GdIn31As32 [P-43m, cubic]
functional: ML-r2SCAN+rVV10
CBM effective mass: 0.052 m0

Rh2NiPb3O8 [R-3m, rhombohedral], (10-11) slab
functional: ML-DFT (r2SCAN)
surface energy σ: 0.75 J m⁻²

BaEu2(PO4)2 [R-3m]
functional: ML-hybrid DFT (HSE06)
predicted bandgap: 3.63 eV

amorphous AsSbSe (atomic ratio As:Sb:Se = 25:6:69)
functional: ML-r2SCAN+D3
remark: a learned potential made the glass
predicted gap without tail states: 1.53 eV